Estimates, from a fitted model

compound | ML-estimated average atomic volume [Å³]
Tl9Ir13 (space group P-3m1), 18.28
Cs2RbTbCl6, 36.3
H5KO8P2, 11.19
Cs2CoH5 (space group P4/ncc), 19.80
Sr3Li2Sn2O8, 13.13
Gd6AgGe2Sb3, 26.6
LiInGe (space group F-43m), 20.9
LiLuS3Sr, 21.7
Rb2HfCu3PdF16, 14.80
NiBi6Pd (space group Im-3), 26.5
EuMnSe2O6F, 14.08
IrP0.18As2.82, 18.51
K2NbI7, 41.0
H8C6SeCsF5, 12.35
Ca2SO, 18.28
AsLi9P2O4, 12.37